Estimated by a model fitted to DFT

CaSnO3 (100) (Pnma) on an AlAs (110) (F-43m) substrate by ML-predicted r2SCAN+rVV10 -> work of separation 2 J/m²
Im-3m Nb(100) on R-3c Al2O3(01-12) by ML-predicted r2SCAN+rVV10 (remark: this method failed a lab check: work of separation) -> work of separation 1.7 J/m²
Fd-3m LiZn(110) on P-43m Cu3TaS4(110) by ML-predicted r2SCAN+rVV10 (remark: this method failed a lab check: work of separation) -> work of separation 1.2 J/m²
YbIn (110) (Pm-3m) on a LaAlO3 (10-14) (R-3c) substrate by ML-predicted r2SCAN+rVV10 (remark: this method failed a lab check: work of separation) -> work of separation 1.7 J/m²
P21/m ZrTe3(001) on Pm-3m ThRh3(100) by ML-predicted r2SCAN+rVV10 -> work of separation 2.5 J/m²
Fm-3m Ir(100) on P21/c Pd7Se2(100) by ML-predicted r2SCAN+rVV10 -> work of separation 3.8 J/m²
RbBr (100) (Fm-3m) on a ZrO2 (100) (Pca21) substrate by ML-predicted r2SCAN+rVV10 -> work of separation 0.5 J/m²
Pa-3 PdAs2(100) on P63/mmc Ru2B3(10-11) by ML-predicted r2SCAN+rVV10 -> work of separation 2.5 J/m²
RbCl (100) (Fm-3m) on a Ca4P2O (110) (I4/mmm) substrate by ML-predicted r2SCAN+rVV10 -> work of separation 0.4 J/m²
P-6m2 WC(10-11) on F-43m AlSb(111)B by ML-predicted r2SCAN+rVV10 (remark: this method failed a lab check: work of separation) -> work of separation 2.7 J/m²
Ni3S2 (10-11) (R32) on a Zn (0001) (P63/mmc) substrate by ML-predicted r2SCAN+rVV10 -> work of separation 1.1 J/m²
Fddd SrN6(011) on Cmcm AgCuS(110) by ML-predicted r2SCAN+rVV10 -> work of separation 0.4 J/m²